Properties predicted by machine learning for real and hypothetical materials (not calculations)

[ML-r²SCAN+rVV10] cubic TaN(100) on Zr₅Al₃N(10-10) [P6₃/mcm]: shortest distance across the interface = 2.1 Å
[ML-r²SCAN+rVV10] Cs₂PbCl₆(111) on RbO(011), coincidence cell 2: shortest distance across the interface = 3.2 Å
[ML-r²SCAN+rVV10] P21 HfZrO4(001) [ferroelectric hafnia (100)] on Fm-3m CsF(100), fit 2: shortest distance across the interface = 2.1 Å
[ML-r²SCAN+rVV10] LaBi(100) on GaAs(110): shortest distance across the interface = 2.8 Å
[ML-r²SCAN+rVV10] Bi₂Se₃(0001) on Ca₃Ti₂O₇(100): shortest distance across the interface = 3.1 Å
[ML-r²SCAN+rVV10] Cu₃Al(100) on cubic CdSe(110): shortest distance across the interface = 2.4 Å
[ML-r²SCAN+rVV10] MgF₂(100) on ZnAl₂O₄(100): shortest distance across the interface = 1.8 Å
[ML-r²SCAN+rVV10] MgAu(100) on TaB₂(0001), coincidence cell 3: shortest distance across the interface = 2.7 Å
[ML-r²SCAN+rVV10] GaSb(110) on Sr₃V₂O₈(01-12): shortest distance across the interface = 2.0 Å
[ML-r²SCAN+rVV10] tetragonal ZrO₂(001) on CdP₂(110), coincidence cell 3: shortest distance across the interface = 2.3 Å
[ML-r²SCAN+rVV10] Mg₂Si(111) on RbYS₂(11-20): shortest distance across the interface = 2.5 Å
[ML-r²SCAN+rVV10] KI(100) on LaSn₃(110): shortest distance across the interface = 3.3 Å
[ML-r²SCAN+rVV10] RbHoS₂(10-14) on Si₃Ge(112) [diamond structure (110)], coincidence cell 4: shortest distance across the interface = 2.2 Å
[ML-r²SCAN+rVV10] Cu(100) on Sb₂S₃(100): shortest distance across the interface = 2.2 Å
[ML-r²SCAN+rVV10] PrOBr(001) on tetragonal GeO₂(110): shortest distance across the interface = 3.0 Å
[ML-r²SCAN+rVV10] HfSe₂(0001) on ferroelectric orthorhombic HfO₂(100): shortest distance across the interface = 3.1 Å
[ML-r²SCAN+rVV10] R-3m Ti5Al2C3(0001) on P63/mmc YSF(0001), fit 2: shortest distance across the interface = 2.0 Å
[ML-r²SCAN+rVV10] Ge₂Sb₂Te₅(0001) on MgIn₂S₄(100): shortest distance across the interface = 3.2 Å
[ML-r²SCAN+rVV10] ThIr₅(0001) on TlF(100): shortest distance across the interface = 2.4 Å
[ML-r²SCAN+rVV10] hexagonal NbN(10-10) on Si(100), coincidence cell 2: shortest distance across the interface = 1.8 Å
[ML-r²SCAN+rVV10] Fm-3m CaSe(100) on Fm-3m Au(111): shortest distance across the interface = 2.7 Å
[ML-r²SCAN+rVV10] NdS(100) on HgIn(01-12): shortest distance across the interface = 3.2 Å
[ML-r²SCAN+rVV10] ThOTe(001) on PbSe(111): shortest distance across the interface = 3.5 Å
[ML-r²SCAN+rVV10] P4mm PbTiO3(100) on Cmcm ScSi(010): shortest distance across the interface = 2.1 Å